These calculated values have been blurred a little, so none is exact

compound, symmetry, system, functional, remark, pairing energy for Ge_Zr^{•} + Sr_Zr^{×} → (Ge_Zr–Sr_Zr)^{•} (positive if bound) [eV]
monoclinic zirconium dioxide, "P2_1/c, no. 14", Ge_Zr–Sr_Zr center, approximate HSE06, the host may rearrange around Ge_Zr–Sr_Zr(+1); a lower state of Ge_Zr–Sr_Zr(+1) may be missing; the host may rearrange around Sr_Zr(0), 1.08